Surrogate-model predictions

Within estimated r2SCAN+rVV10, tetragonal CuAl$_{2}$(211) deposited on orthorhombic SiSe$_{2}$(100) (remark: this method failed a lab check: work of separation) is found to have a work per unit area to separate the interface into two free surfaces of 0.34 J m-2.
Within estimated r2SCAN+rVV10, P21/c Pd7Se2(001) on P42/mnm TiO2(100) (remark: this method failed a lab check: work of separation) is found to have a work per unit area to separate the interface into two free surfaces of 0.7 J m-2.
Within estimated r2SCAN+rVV10, trigonal IrGe$_{4}$(0001) deposited on cubic TmMg(110) is found to have a work per unit area to separate the interface into two free surfaces of 2.98 J m-2.
CsCl-type YbIn(100) deposited on trigonal SrSb$_{2}$O$_{6}$(10$\bar{1}$2) was studied in estimated r2SCAN+rVV10 (remark: this method failed a lab check: work of separation), where its work per unit area to separate the interface into two free surfaces equals 2.69 J m-2.
tetragonal Cu$_{2}$HgGeS$_{4}$(001) deposited on tetragonal KN$_{3}$(112) was studied in estimated r2SCAN+rVV10, where its work per unit area to separate the interface into two free surfaces equals 0.47 J m-2.
orthorhombic Nb$_{3}$B$_{4}$(001) deposited on cubic ScPt(110) was studied in estimated r2SCAN+rVV10, where its work per unit area to separate the interface into two free surfaces equals 3.5 J m-2.
Within estimated r2SCAN+rVV10, tetragonal Pd$_{4}$S(001) deposited on tetragonal Nb$_{3}$Si(100) is found to have a work per unit area to separate the interface into two free surfaces of 4.76 J m-2.
Within estimated r2SCAN+rVV10, Zn(0001) on In2O3(110) (bixbyite structure) (remark: this method failed a lab check: a work of adhesion's change between two substrates) is found to have a reversible work per unit area to separate the interface into two free surfaces of 1.24 J m-2.